Surrogate-model predictions

compound & space group & system & method & remark & result \\
\hline
zincite (ZnO) & - & C substituting for O adjacent to the V_Zn defect & ML-estimated HSE06 & - & reaction energy gain for C_O(+2) + v_Zn(+1) → C_O–v_Zn(+3) 5.97 eV \\
monoclinic ZrO2 & P21/c & first-neighbour pair formed by one Ni atom in an interstitial position and Y at a site normally held by Zr & ML-estimated HSE06 & shallow levels aren't counted & thermodynamic charge transition level (0/-1) from the valence band 3.41 eV \\
beta-Si3N4 & - & interstitial Na and a single Sc atom replacing Si on neighbouring sites & ML-estimated HSE06 & - & neutral binding energy 5.59 eV \\
α-Ge & - & P on Ge's site next to Re on Ge's site & ML-HSE06 & shallow levels aren't counted & transition level above valence band (+1/0) 0.59 eV \\
2H-MoS2 & P63/mmc & O interstitial paired with the Mn_i defect at nearest-neighbour distance & ML-predicted HSE06 & - & complex binding energy, Mn_i(0) + O_i(0) → Mn_i–O_i(0) 0.23 eV \\
rhombohedral LaAlO3 & - & Be atom occupying a La site next to W replacing a La atom & estimated HSE06 & - & binding energy (Fermi level at the valence band's top) 0.12 eV \\
zinc-blende GaSb & F-43m & nearest-neighbor pair of F on the Sb site and Be replacing a Ga atom & surrogate HSE06 & shallow levels aren't counted & energy of the +1/-1 transition below the conduction band bottom 0.3 eV \\
wurtzite GaN & - & 1NN complex of an interstitial Be atom with the N monovacancy & surrogate HSE06 & - & binding energy in the neutral charge state 2.69 eV \\
fluorite CaF2 & - & 1NN complex of a single Ti atom replacing Ca with a vacancy left by a missing Ca atom & ML-estimated HSE06 & - & binding energy (attraction positive) for Ti_Ca(+2) + v_Ca(-2) → Ti_Ca–v_Ca(0) 1.9 eV \\
cassiterite (SnO2) & - & single Hf atom replacing Sn with the V_Sn defect as its nearest neighbour & ML-HSE06 & shallow levels aren't counted & -3/-4 level relative to the VBM 2.59 eV \\
rutile GeO2 & - & nearest-neighbor pair of interstitial Cl and a Ba atom occupying a Ge site & surrogate HSE06 & - & binding energy of the pair in charge state -1 1.62 eV \\
wurtzite AlN & - & Cl_N-N_i complex & ML-HSE06 & shallow levels aren't counted & ε(+2/+1) above the valence band maximum 0.53 eV \\
SiGe, ordered as zinc blende (the real alloy is random) & - & Cu atom at an interstitial site beside Pd in place of one Si atom & ML-estimated HSE06 & - & fixed-charge binding energy (q = 0) 0.73 eV \\
4H-SiC & - & P on the C sublattice as a nearest neighbour of the Au-on-Si substitution & ML-estimated HSE06 & - & binding energy (positive if they attract) (Au_Si(-2) + P_C(+1) → Au_Si–P_C(-1)) 1.65 eV \\
α-Al2O3 & - & missing O atom paired with an extra, interstitial Be atom & estimated HSE06 & - & binding energy (positive if they attract) (v_O(-2) + Be_i(0) → v_O–Be_i(-2)) 2.35 eV \\
YOF & - & Ru atom at an interstitial site with charge +2, rhombohedral & ML-predicted r2SCAN & - & rate-limiting migration barrier 2.38 eV \\
rutile TiO2 & - & vacancy-mediated Mn_Ti (V_Ti partner) [-1] & surrogate r2SCAN & - & rate-limiting migration barrier 2.06 eV \\
polar orthorhombic HfO2 & - & single Lu atom replacing Hf directly beside a single C atom replacing O & ML-predicted HSE06 & - & neutral complex dissociation energy 2.88 eV \\
zinc-blende GaAs & F-43m & F occupying one As site next to Ga substituting for As & ML-estimated HSE06 & shallow levels aren't counted & +1/0 ionization level above the VBM 0.24 eV \\
hexagonal La2O3 & - & C on the La sublattice immediately neighbouring one W atom in place of a host La atom & estimated HSE06 & shallow levels aren't counted & -3/-4 thermodynamic level below the CBM 1.01 eV \\
zinc-blende ZnSe & F-43m & Sb_Zn substitutional defect as a nearest neighbour of Ag substituting for Zn & ML-estimated HSE06 & - & binding energy (positive if they attract) (Ag_Zn(-1) + Sb_Zn(0) → Ag_Zn–Sb_Zn(-1)) 0.16 eV \\
h-BN & P63/mmc & one Ag atom in place of a host B atom with a single Ag atom replacing B as its nearest neighbour & estimated HSE06 & - & binding energy at E_F = the conduction band's bottom -1.65 eV \\
YF3 & Pnma & Sn_i in the +4 charge state, orthorhombic & ML-r2SCAN & - & rate-limiting migration barrier 2.18 eV \\
cuprite (Cu2O) & - & phosphorus in place of one copper atom beside boron replacing a copper atom & ML-predicted HSE06 & shallow levels aren't counted & E_C − ε(+1/0) 0.66 eV \\